Estimated by a model fitted to DFT

- Pn-3m SiC2N4(110) on I-42d AgInSe2(101): estimated r2SCAN+rVV10 work of interfacial separation 0.39 J m⁻²
- Cmcm CaSO4(010) on Fm-3m Na2Se(110): estimated r2SCAN+rVV10 work of interfacial separation 0.39 J m⁻²
- P6$_{3}$mc KSnAs(10-10) deposited on Pm-3m KHgF$_{3}$(100): estimated r2SCAN+rVV10 work of interfacial separation 1.55 J m⁻²
- Fm-3m ScB12(110) on C2/m NbSb2(20-1): estimated r2SCAN+rVV10 work of interfacial separation 2 J m⁻²
- P6$_{3}$/mmc WSe$_{2}$(0001) deposited on P-43m Cu$_{3}$NbSe$_{4}$(110): estimated r2SCAN+rVV10 work of interfacial separation 0.37 J m⁻²
- I4/mmm NbPd$_{3}$(001) deposited on P2$_{1}$3 PdGa(100): estimated r2SCAN+rVV10 work of interfacial separation 3.33 J m⁻²
- P6$_{3}$/mmc Sr(0001) deposited on Fd-3m LiZn(100): estimated r2SCAN+rVV10 work of interfacial separation 1.05 J m⁻²
- Pm-3m ScAl$_{3}$(100) deposited on Fm-3m TaC(100): estimated r2SCAN+rVV10 work of interfacial separation 1.89 J m⁻²
- Fm-3m TbAs(100) on Pnma SrCaSi(001): estimated r2SCAN+rVV10 (remark: this method failed a lab check: work of separation) work of interfacial separation 1.02 J m⁻²
- Cmcm CaPtO$_{3}$(010) deposited on Fm-3m ZrO$_{2}$(111): estimated r2SCAN+rVV10 work of interfacial separation 1.35 J m⁻²
- Pbcn W$_{2}$C(101) deposited on Pm-3m Ti$_{3}$InN(111): estimated r2SCAN+rVV10 work of interfacial separation 4.53 J m⁻²
- Pnma SrHfO3(010) on C2/c Ba2ZnO3(001): estimated r2SCAN+rVV10 work of interfacial separation 1.71 J m⁻²
- Fm-3m LaBi(100) deposited on Pn-3m SiC$_{2}$N$_{4}$(100): estimated r2SCAN+rVV10 (remark: this method failed a lab check: work of separation) work of interfacial separation 0.86 J m⁻²
- Pnma PtSi(100) deposited on Pnma MoGe$_{2}$(001): estimated r2SCAN+rVV10 work of interfacial separation 3.24 J m⁻²
- P6$_{3}$/mmc K$_{3}$Sb(0001) deposited on P-3m1 BaMg$_{2}$Sb$_{2}$(0001): estimated r2SCAN+rVV10 work of interfacial separation 0.55 J m⁻²
- Pm-3m BaMoO$_{3}$(110) deposited on F-43m BN(110): estimated r2SCAN+rVV10 (remark: this method failed a lab check: work of separation) work of interfacial separation 1.52 J m⁻²